# Values estimated by a neural network for possibly hypothetical materials

crystal & space group & theory & mean interband ε2 from 800 to 2500 nm \\
\hline
Sr$_4$Zr$_3$Al$_5$Ga$_4$Rh$_2$ & P31m, #157 & ML-DFT-r2SCAN & 27.4 \\
Nb$_4$Cd$_3$S & Pm-3m, #221 & ML-DFT-r2SCAN & 38.3 \\